ML-r2SCAN+U gives Cr2PtSbO8 in Cmmm, no. 65 a root-mean-square Fermi velocity of 1.72 ×10⁵ m/s.

ML-DFT (r2SCAN) predicts that TlRhNpS3 in Cmcm has a D(EF) with spin-orbit interaction of 0.407 per eV per atom.

ML-DFT (r2SCAN) gives Ba2UNpN4 in P2/m, no. 10 a D(EF) with spin-orbit interaction of 0.361 per eV per atom.

ML-DFT (r2SCAN) gives K2MgO2 in Ibam, no. 72 a polaron binding energy for electrons of 133 meV.

ML-DFT (r2SCAN) gives Ti4V3Mo4 in C2/m, no. 12 a θ_Debye of 375 K.

ML-DFT (r2SCAN) gives Hf5NbSi4 in P4/m, no. 83 an elastic stiffness C12 of 70 GPa.

ML-DFT (r2SCAN) gives Hf3ZrFe12O16 in P4/mmm, no. 123 a μ0M of 0.004 T.

ML-r2SCAN+U gives Ca6Zn5Ge3WO19 in Cmc21, no. 36 a density-of-states mass of conduction electrons of 0.38 m_0.

ML-r2SCAN+rVV10 predicts that CuH8C10O4F6 in P-1, no. 2 has a density-of-states mass of conduction electrons of 13.8 m_0.

ML-r2SCAN shifted to the HSE06 gap predicts that Sc2Al4O9 in P-3c1, no. 165 has a no(589 nm) of 1.87.

ML-DFT (r2SCAN) predicts that V3Bi5B8O27 in I-4 has an effective e33 along the optimum direction of 0.65 C/m².

ML-DFT (r2SCAN) gives LiNbAl2N4 in Iba2 a valence-band density-of-states effective mass of 3.16 m_0.

ML-r2SCAN+rVV10 predicts that Pnma CaZrO3(001) on P4/nmm PaAs2(001) has a smallest cross-interface atomic separation of 2.12 angstrom.

ML-DFT (r2SCAN) predicts that Ni6Cr2N in P4/mmm, no. 123 has an interband imaginary permittivity ε″ at 0.75 eV of 58.

ML-DFT (r2SCAN) predicts that CaZr2Ta2Al4VIr2 in Ama2 has a R(650 nm) of 56.4 %.

ML-DFT (r2SCAN) gives ZnGaSe2O8 in C2/c, no. 15 an electronic polarisability of 16.9 Å³ per formula unit.

ML-DFT (r2SCAN) predicts that MgNiAuGa in F-43m has a color coordinate L* of 76.5.

ML-hybrid DFT (HSE06) gives C8H10Ba4O13 in C2 a predicted minimum direct band gap of 6.37 eV.

ML-DFT (r2SCAN) gives La3Zn2Sn2 in Immm, no. 71 an elastic stiffness C33 of 112 GPa.

ML-r2SCAN+rVV10 shifted to the HSE06 gap gives Fr2KLaCl6 in C2/m an Abbe coefficient of 45.7.

ML-r2SCAN+rVV10 predicts that Ba2Be2Si3S10 in C2/c, no. 15 has a Young's modulus of 52 GPa.

ML-DFT (r2SCAN) gives Mn2RhSe4 in C2/m, no. 12 a magnetization M of 0.001 μB/atom.

ML-r2SCAN+rVV10 gives R-3m B6O(01-12) on F-43m GaP(110) a smallest cross-interface atomic separation of 1.87 angstrom.

ML-DFT (r2SCAN) gives Sc5Ga3Si in P63/mcm, no. 193 a smallest intraband plasma frequency of 1.71 eV.

ML-DFT (r2SCAN) gives Gd6Mn6Zn2Ni59 in C2/m, no. 12 a volume per atom of 12.1 Å3/atom.

ML-DFT (r2SCAN) gives Cu2ZnAl in P-3m1, no. 164 a magnetization M of 0.000 μB/atom.

ML-r2SCAN+rVV10 gives BaGeSe3 in P-1, no. 2 an energy of cohesion of 4.06 eV/atom.

ML-r2SCAN+rVV10 gives glassy tellurium niobium bismuth oxide (Nb/(Te+Nb+Bi) = 0.08, Bi/(Te+Nb+Bi) = 0.07) (remark: a learned potential made the glass) a ⟨CN_cation⟩ of 4.35.

ML-DFT (r2SCAN) gives InSbO3 in R3m, no. 160 an electron mass m* in the basal (ab) plane of 0.47 m_0.

ML-DFT (r2SCAN) gives Ti2PdPtNi2Al2 in P-4m2, no. 115 a volume-normalized absorption cross section of a small nanosphere in water (700–1350 nm) of 7.72 μm²/μm³.

ML-r2SCAN+rVV10 predicts that LaOF(100) (P4/nmm) covered by Ge2Sb2Te5(0001) (P-3m1), lattice match 2 has a smallest cross-interface atomic separation of 3.33 angstrom.

ML-DFT (r2SCAN) gives AgInO2 in Pna21 a vibrational free energy F_vib at T = 200 K of 21.8 meV atom⁻¹.